amorphous germanium-silicon-selenium-sulfur (11 at.% Ge, 6 at.% Si, 60 at.% Se and 23 at.% S); ML-r²SCAN+rVV10 (remark: a learned potential made the glass); E-modulus 11.5 GPa
potassium gallium telluride (K3GaTe3) in P21/c, no. 14, antisite gallium on the potassium sublattice, in the growth limit that most favours this defect; ML-r²SCAN with HSE06 band edges (remark: further charges may be stable); ΔH_f (E_F = E_VBM + E_g/2) 1.25 eV
Ga(010) on top of MgF2(100) (rutile type); ML-r²SCAN+rVV10 with HSE06 band edges; n-type SBH 2.91 eV
BeAl3SnBN6 in P-1, no. 2; ML-r2SCAN; incompressibility 200 GPa
CdIn4S4Pt in R3m, no. 160, cadmium–indium anti-site defect pair, charge: 0; ML-r²SCAN+rVV10; total energy change on exchanging the positions of two nearby atoms -0.10 eV
Zr5BBi3 (0001) in P63/mcm, no. 193; ML-r2SCAN; surface energy σ 1.21 J/m^2
amorphous SiC (atomic ratio Si:C = 70:30, ρ = 2.487 g/cm³); ML-r²SCAN+rVV10 (remark: a learned potential made the glass); E-modulus 167 GPa
Al3Ba on amorphous HfO2; ML-r2SCAN (remark: a learned potential made the glass; this method failed a lab check); effective metal work function 3.29 eV
HfSnO in Cmcm, (041) surface; ML-r2SCAN; WF 4.13 eV
junction between MgS0.5625Se0.3125Te0.125 and AlP1−xSbx (x = 0.875), strained to In0.5Al0.5As0.5625P0.4375 (001); ML-HSE06 + SOC (remark: this method failed a lab check); electron barrier from MgS0.5625Se0.3125Te0.125 into AlP0.125Sb0.875 -0.09 eV
Nd2CuMoP2O11 in Cm, no. 8; ML-HSE06, on the structure from r²SCAN+U; clamped-ion dielectric permittivity ε(∞) 3.41
Sn7H18Ir14S15O6 in C2/c, no. 15; ML-r²SCAN+rVV10; m_e* 1.11 m_e